# Estimates from a network trained on simulations for real and hypothetical materials (not calculations)

With ML-DFT-HSE06, we obtain for Mg2GeO4 (P4122, No. 91) a low-frequency dielectric constant of 8.